Formula  Symmetry  Method  ε_s
tetragonal Be2Sr2SbAsO  #107  ML-r²SCAN and r²SCAN+rVV10  15.9
monoclinic NaCa6AlSi4H2O15  #9  ML-r²SCAN  11.1
triclinic FePtInO5  #2  ML-r²SCAN+U and HSE06  13.2
CaPtO3  Cmcm  ML-PBE0  11.3
monoclinic Ba5Zn2S10  #9  ML-r²SCAN  13.0
rhombohedral Ba2AgN  #160  ML-r²SCAN and r²SCAN+rVV10  29.0
columbite-type CdTa2O6  -  ML-r²SCANh  23.1
orthorhombic Zn3Te2S  #36  ML-r²SCAN and r²SCAN+rVV10  9.9
CuCdO2  R-3m  ML-r²SCAN  11.4
orthorhombic Cs2VOF5  #63  ML-r²SCAN+U and HSE06  6.29
Li4MgZnGe2O8  C2/c  ML-r²SCAN  9.2
orthorhombic NaMnCl3·2H2O  #54  ML-r²SCAN+U and HSE06  6.8
monoclinic KLiZrS3  #11  ML-r²SCAN and r²SCAN+rVV10  14.9
triclinic TiWO5  #1  ML-r²SCAN  37.3
tetragonal CuZn2AlS4  #121  ML-r²SCANh  7.9
YAsO4  P21/c  ML-r²SCAN  12.6